Surrogate-model predictions for possibly hypothetical materials (not calculations):

Compound, Symmetry, System, Theory, Remark, Result
Cs2NaNbS4, P1, -, ML-G0W0 with spin-orbit coupling, -, predicted energy gap 4.17 eV
Ru2Sn, Pnma, (610) surface, ML-r²SCAN, -, r²SCAN adsorption energy of C 1.56 eV
SiO2 (001) (P41212) deposited on cubic CaSe (100), -, -, ML-r2SCAN+rVV10, this method failed a lab check, work of separation per unit area 1.42 J m-2
In3AsTe6, P-1, -, ML-r2SCAN+rVV10, without LO-TO splitting, maximum zone-center phonon frequency (no LO-TO splitting) 197 cm-1
1L h-BN contacted by Sb (0001), -, -, ML-r2SCAN+rVV10, -, work of separation without relaxation 0.23 J m-2
ScSb3Te6, R3m, -, ML-r2SCAN+rVV10, -, valence-band hole effective mass 0.40 m_e
Zr2MoW3O16, C2/m, -, ML-r²SCAN, -, valence-band hole effective mass 6.7 m_e
"cubic ZrO2 (111)/orthorhombic CdP2 (010), lattice match 3", -, -, ML-r2SCAN+rVV10 with HSE06 band edges, -, valence band lineup (film measured from the substrate) -3.15 eV
MgSe2, Pa-3, absolute temperature 300 K, ML-r²SCAN, -, isotopically pure lattice thermal conductivity 7.4 W m-1 K-1
PNiO2F, Cc, -, ML-HSE, -, predicted energy gap 4.38 eV
LaGa0.25Sc0.75O3/SrHfO3 on Sr0.5Pb0.5HfO3(001), -, -, an ML model of a dielectric-dependent hybrid + SOC, this method failed a lab check, conduction band lineup (second layer measured from the first layer) -0.37 eV
Ni5PbSi, P4/mmm, -, ML-r²SCAN, -, electrical resistivity at 300 K 18.8 μΩ-cm
Mg3Be7H20, Pc, -, ML-r²SCAN, -, formation enthalpy -0.14 eV per atom
BiSbO3, P21, -, ML-r²SCAN, -, high-frequency relative permittivity 4.94
amorphous Hf89Zr6Ge5 oxide, -, -, ML-r²SCAN, a learned potential made the glass, static dielectric constant ε0 18.9
1L HfSe2 contacted by Ta2Se, -, -, ML-r2SCAN+rVV10, -, work of separation without relaxation 0.38 J m-2
non-crystalline S35Se65, -, -, ML-HSE, a learned potential made the glass, predicted electronic band gap ignoring tail states 2.55 eV
NaMgScSe3, R3m, (01-18) surface, ML-r2SCAN+rVV10, -, E_vac − E_VBM 5.37 eV
Cs(NH3)2NH2, C2221, -, ML-r2SCAN and r2SCAN+rVV10, -, high-frequency relative permittivity 2.61
orthorhombic ZnSb (001)/cubic Cu2O (110), -, -, ML-r2SCAN+rVV10 with HSE06 band edges, -, valence band lineup (film measured from the substrate) 0.85 eV
SrCaSeS, R3, -, ML-r2SCAN+rVV10, -, "average lattice thermal conductivity κL at 300 K without isotope scattering (Boltzmann transport equation, r2SCAN) 6.1 W m-1 K-1"
CdGa2SnO6, R3, (10-10) surface, ML-r²SCAN, -, E_vac − E_VBM 6.55 eV
"a-SiO2/(Ga,Zr)Ox/a-HfO2 (Ga:Zr = 75:25 in the interlayer)", -, -, ML-r²SCAN, a learned potential made the glass; this method failed a lab check; the HfO2 is largely crystalline, threshold voltage shift ΔVth 0.078 V
amorphous Ge33Sb26Te41, -, -, ML-r2SCAN+rVV10, a learned potential made the glass, Young's modulus 29.1 GPa
Hf2InN, P63/mmc, -, ML-r²SCAN, -, modulus of rigidity 98 GPa
GaZrMoO6, P42nm, -, ML-r2SCAN+U, -, valence-band hole effective mass 6.6 m_e
Fr2CoF5, Pmmm, -, ML-r2SCAN+U, -, valence-band hole effective mass 19.9 m_e
orthorhombic SrSn (001)/orthorhombic SiSe2 (010), -, -, ML-r2SCAN+rVV10 with HSE06 band edges, this method failed a lab check, n-type SBH 0.22 eV
a-Fe87B11P2, -, -, ML-r²SCAN, a learned potential made the glass, formation energy per atom 0.06 eV per atom
Ba2C6O, Amm2, -, ML-r²SCAN, -, formation enthalpy -0.67 eV per atom
Cu2YS3, P21/m, "neutral S vacancy, S-rich", ML-r2SCAN+rVV10, -, defect formation enthalpy ΔHf 1.26 eV
Hg in Cu at 700 K, -, -, ML-r²SCAN, -, grain boundary segregation free energy -0.52 eV